Estimates for ideal, clean interfaces

Crystal & Functional & Remark & Result \\
\hline
Fd-3m Bi2Ir2O7(111) on P4/mmm FePt(101) & estimated r2SCAN+rVV10 & - & work of interfacial separation 2.07 J m⁻² \\
Pnma HfSi(210) on Fm-3m SrTe(100) & estimated r2SCAN+rVV10 & this method failed a lab check: work of separation & work of interfacial separation 0.74 J m⁻² \\
Y(0001)/TiAl-terminated Ti3AlN(001) (antiperovskite type) interface & estimated r2SCAN+rVV10 & this method has passed no lab check, and failed one on pairs that react & work of separation (WoS) 2.49 J m⁻² \\
Pm-3m ScAl3(100) with a Pm-3m YZn(100) overlayer & estimated r2SCAN+rVV10 & - & work of interfacial separation 2.6 J m⁻² \\
Fm-3m NaBr(100) with a Pm-3m RbCaF3(100) overlayer & estimated r2SCAN+rVV10 & - & work of interfacial separation 0.38 J m⁻² \\
P63/mmc Co(0001) on F-43m YNiBi(100) & estimated r2SCAN+rVV10 & this method failed a lab check: work of separation & work of interfacial separation 2.27 J m⁻² \\
R-3m Cs2O(0001) with a P212121 BaGeO3(001) overlayer & estimated r2SCAN+rVV10 & - & work of interfacial separation 0.28 J m⁻² \\
I41/amd WB(001) with a P-62m Pt2Ge(10-10) overlayer & estimated r2SCAN+rVV10 & - & work of interfacial separation 3.5 J m⁻² \\